Fe2 S5 Ti1 (Cmcm, #63) was studied in ML-HSE06, where its ε_inf equals 11.6. Within ML-r2SCAN, Ac1 In1 O6 Te1 (P3̄1c, #163) is found to have an ε_inf of 3.57.